ML estimates:

[ML-r2SCAN+U+rVV10] K₂Ni₃Ge₅O₁₄ [P-1]: shear modulus = 40.2 GPa
[ML-r2SCAN+rVV10] Zr₁₆.₇Hf₈.₄Nb₇.₁O₆₇.₈ glass (remark: a learned potential made the glass): density = 6.32 g/cm³
[ML-r2SCAN] Si₂O [P-31m]: shear modulus = 62 GPa
[ML-r2SCAN, quasi-harmonic to first order] Sc2ZrN3 [I4/mmm]: mean linear thermal expansion at 300 K by r2SCAN = 6.9 10⁻⁶/K
[ML-r2SCAN+rVV10] DySb₃S₆ [P2₁/m]: bulk modulus = 36.5 GPa
[ML-PBEsol] In₂Rh₃O₈ [C2/m]: bulk modulus = 173 GPa
[ML-r2SCAN] Rh₂ZrGe [Fm-3m], (111) slab: surface energy = 1.31 J/m²
[ML-r2SCAN] TiHfIr2 [P4/mmm], (311) surface: work function = 3.93 eV
[ML-HSE06] amorphous silicon titanium yttrium oxide (Ti/(Si+Ti+Y) = 0.17, Y/(Si+Ti+Y) = 0.07) (remark: a learned potential made the glass): estimated gap with tail states = 4.88 eV
[ML-r2SCAN] IrSn on an a-ZrO₂ substrate (remark: a learned potential made the glass; this method failed a lab check): effective work function = 4.32 eV
[ML-r2SCAN] Ga₂Te₃ [I-42d], (103) slab: surface energy = 0.37 J/m²
[ML-r2SCAN+rVV10] CuAl₂Se₃I [Cm]: hole mass = 1.03 m_e